* LaAlTe4Mo (#160): ML-HSE06+D3 (remark: without LO-TO splitting) top optical phonon 369 cm⁻¹
* BeZnTe5Mo3S3 (#8): ML-r2SCAN+rVV10 (remark: without LO-TO splitting) top optical phonon 552 cm⁻¹
* ZrBi12O20 (I23): ML-r2SCANh (remark: without LO-TO splitting) top optical phonon 700 cm⁻¹
* Sn3Sc5P (#193): ML-r2SCAN meta-GGA (remark: without LO-TO splitting) top optical phonon 364 cm⁻¹
* Zr3In2Sn3O15 (C2/m): ML-r2SCANh (remark: without LO-TO splitting) top optical phonon 787 cm⁻¹
* Zr2Sc (I4/mmm): ML-r2SCAN meta-GGA (remark: without LO-TO splitting) top optical phonon 189 cm⁻¹
* W9Sn2Sc6Se6S24 (#12): ML-r2SCAN+rVV10 (remark: without LO-TO splitting) top optical phonon 423 cm⁻¹
* Hf4CTe5 (#12): ML-r2SCAN meta-GGA (remark: without LO-TO splitting) top optical phonon 518 cm⁻¹